These calculated values have been blurred a little, so none is exact

approximate HSE06 hybrid DFT run on monoclinic ZrHfO4 (#7), defect pair of a carbon atom occupying an oxygen lattice site and a lanthanum atom occupying a hafnium lattice site, ordered alloy phase finished: binding energy (positive if they attract) (C_O(-2) + La_Hf(-1) → C_O–La_Hf(-3)) = -0.63 eV